Surrogate-model predictions

According to ML-estimated r2SCAN+rVV10, the Ce (111)/TiAl-terminated Ti3AlN (111) interface (remark: this method has passed no lab check, and failed one on pairs that react) has a work of separation of 2.85 J/m².